To the reader: each result here is what a machine-learned model estimates the named functional would give, not a calculation or measurement. Some random noise has been added.

The surrogate DFT-HSE06 value of the binding energy (positive if they attract) (between neutral defects) for the Cu_{Si}–Pt_{Si} pair in Si (elemental silicon) is about 0.73 eV.
Density functional theory with surrogate DFT-HSE06 puts the trap binding energy (last interstitial only, all species neutral, positive if trapped) for diamond cubic Si containing a single Hf interstitial attached to a vacancy decorated with four C on adjacent substitutional sites at 5.81 eV.
The predicted association energy (neutral pair from neutral constituents, positive if bound) for a H–Fe defect pair (H(Ge)–Fe(i)) in zinc-blende Si0.5Ge0.5 (No. 216, ordered alloy phase), using surrogate DFT-HSE06, is 3.15 eV.
For a vacancy decorated with three Si on adjacent substitutional sites in germanium with the Al_i defect attached, surrogate DFT-HSE06 gives the interstitial detachment energy (cost of moving the added interstitial far from the cluster, all species neutral) as 5.67 eV.
For a vacancy whose nearest neighbours include one Bi in diamond-cubic Ge with the Co_i defect attached (remark: all defects neutral), the surrogate DFT-HSE06 interstitial-to-cluster binding energy is 2.8 eV.
The predicted incremental interstitial binding energy for Si-I containing an extra Ni atom between lattice sites attached to a vacancy with three B on neighbouring lattice sites (remark: all defects neutral), using surrogate DFT-HSE06, is 2.51 eV.
Using surrogate DFT-HSE06, we find that the complex binding energy (neutral defects, positive if bound) for the Sr$_{\mathrm{Ge}}$–Sr$_{\mathrm{Ge}}$ pair in diamond-cubic germanium (#227) is 2.15 eV.
Checked the surrogate DFT-HSE06 total association energy (energy released when the vacancy and all dopants come together, all species neutral) for a vacancy with two As and one N on neighbouring lattice sites in diamond cubic elemental silicon (Fd3̄m) and got 5.87 eV.
